Machine-learning estimates, not calculations

At the ML-r²SCAN+rVV10 level, a film of hexagonal Tc(0001) on rhombohedral RbLuSe2(10-14) (remark: this method failed a lab check: work of separation) shows a work of interfacial separation of 1.2 J/m2.
At the ML-r²SCAN+rVV10 level, La(111)/ε-TaN-structured TaN(11−20) (remark: this method has passed no lab check, and failed one on pairs that react) shows a work of separation (WoS) of 2.84 J/m2.
According to ML-r²SCAN+rVV10, Ce(111)/PbWO4(001) (remark: this method failed a lab check: a work of adhesion's change between two substrates) has a work of separation (WoS) of 1.43 J/m2.
According to ML-r²SCAN+rVV10, a film of orthorhombic RuB2(100) on rhombohedral SrCN2(01-12) (remark: this method failed a lab check: work of separation) has a work of interfacial separation of 1.06 J/m2.
According to ML-r²SCAN+rVV10, a film of tetragonal CoPt(100) on tetragonal Pd4S(110) has a work of interfacial separation of 4.02 J/m2.
According to ML-r²SCAN+rVV10, Rh(111)/MoB(112) (remark: this method has passed no lab check, and failed one on pairs that react) has a work of separation (WoS) of 4.74 J/m2.
At the ML-r²SCAN+rVV10 level, a film of cubic Mo3Ga(110) on chalcopyrite CuBS2(101) (remark: this method failed a lab check: work of separation) shows a work of interfacial separation of 3.14 J/m2.
According to ML-r²SCAN+rVV10, a film of tetragonal TaO2(110) on α2-Ti3Al(10-10) has a work of interfacial separation of 3.59 J/m2.